All results below come from a machine-learned surrogate that estimates what the named method would give; none is a calculation or measurement. Some random noise has been added.

As for an interface between V (bcc) and Si (110) containing one C atom in place of a host Si atom (remark: an idealized interface), the segregation energy (final minus initial energy as the dopant leaves the semiconductor interior for the best interface site) with ML-r2SCAN comes out at -2.1 eV.
In ML-r2SCAN, the interfacial segregation energy (energy at the preferred interface site, taking the semiconductor interior as zero) associated with an extra H atom between lattice sites where VP4 meets SiGe (100) (remark: an idealized interface) is -1.4 eV.
Note on an extra Zn atom between lattice sites at the boundary between Si (111) and a film of PtGa2 (remark: an idealized interface): interface segregation energy with ML-r2SCAN is -1.4 eV.
Result for one Ge atom in place of a host Si atom at the boundary between Si (110) and a film of PtTe2 (remark: an idealized interface), ML-r2SCAN level, bulk-to-interface transfer energy (dopant energy at the best interface site minus that in the semiconductor): -0.1 eV.
Evaluating the segregation energy (energy change on moving the dopant from inside the semiconductor to its most stable interface site) for an interstitial F atom located at the Ge (100)/ZrGe (FeB type) boundary (remark: an idealized interface) with ML-r2SCAN gives about -1.5 eV.
According to ML-r2SCAN, the segregation energy (final minus initial energy as the dopant leaves the semiconductor interior for the best interface site) for an extra Fe atom between lattice sites at the boundary between Ge (110) and a film of HfSi2 (remark: an idealized interface) equals -3.9 eV.
Applied to YGe (CrB type) on Si (111) with a substitutional Sn atom at the interface (remark: an idealized interface), ML-r2SCAN gives the solute segregation energy (energy with the dopant at its preferred interface site less that with it in the semiconductor) as -0.3 eV.
The ML-r2SCAN result for the segregation energy of an interface between Ti0.8Zr0.2O2 and Ge (100) containing the Cu interstitial (remark: an idealized interface; a learned potential made the glass) is -0.57 eV.
We report the ML-r2SCAN segregation energy (energy change on moving the dopant from inside the semiconductor to its most stable interface site) for an interstitial Pt atom at the junction of WSi2 and Si (100) (remark: an idealized interface) as -2.6 eV.
